Machine-learning estimates for possibly hypothetical materials.

MoMn<sub>2</sub>Pt<sub>9</sub> [P4/mmm] | ML-r²SCAN | ε″ (interband, 2 eV): 36.3
Ba<sub>2</sub>CaFe<sub>6</sub> [P-3m1] | ML-r²SCAN | ε″ (interband, 2 eV): 12.8
Nb<sub>4</sub>CSi<sub>2</sub> [P-62m] | ML-r²SCAN | ε″ (interband, 2 eV): 24.1
Pt2Ti2Sc3 [C2/m] | ML-r²SCAN | ε″ (interband, 2 eV): 19.1
Pd<sub>2</sub>AgAs<sub>6</sub> [Imm2] | ML-r²SCAN | ε″ (interband, 2 eV): 25.3
La<sub>6</sub>P<sub>2</sub>NSe<sub>3</sub> [C2/m] | ML-r²SCAN | ε″ (interband, 2 eV): 1.27
Ni<sub>6</sub>IrSn<sub>2</sub> [P-31m] | ML-r²SCAN | ε″ (interband, 2 eV): 19.1
Ca<sub>2</sub>LaN [Cmcm] | ML-r2SCAN+rVV10 | ε″ (interband, 2 eV): 6.8
Y<sub>4</sub>Zr<sub>2</sub>Pd<sub>3</sub>Ru<sub>9</sub> [P4/mmm] | ML-r²SCAN | ε″ (interband, 2 eV): 18.9
Mg<sub>2</sub>Ag<sub>3</sub>Nb<sub>3</sub> [Pmmm] | ML-r²SCAN | ε″ (interband, 2 eV): 20.9
V<sub>5</sub>Fe<sub>4</sub>Zn [P4/mmm] | ML-r²SCAN | ε″ (interband, 2 eV): 20.7
AuPt<sub>3</sub>Po<sub>2</sub> [I4/mmm] | ML-r2SCAN+rVV10 | ε″ (interband, 2 eV): 22.9